Estimates from a network trained on simulations.

compound, functional, remark, work of separation [J/m²]
bilayer LaTe2S, ML-r²SCAN+rVV10, this method failed a lab check, 0.38
bilayer TaSe₄Br, ML-r²SCAN+rVV10, this method failed a lab check, 0.28